Surrogate-model predictions

Task: estimate the estimated r2SCAN+rVV10 result for P-31c Ti3O(0001) on P-3m1 Ho2O2Se(0001) (remark: this method failed a lab check: work of separation).
Answer: interface separation energy 2.75 J m-2